| Compound | Symmetry | Case | Method | Result |
|---|---|---|---|---|
| Ru₂Ta₃Pa₃Sr₂Rb₆O₂₈ | No. 2 | tantalum–rubidium anti-site defect pair, charge: 0 | ML-r2SCAN | energy to exchange two nearby atoms 3.79 eV |
| Bi₇Tl₃O₉Se₃ | No. 173 | - | ML-r2SCAN | bulk modulus 21.9 GPa |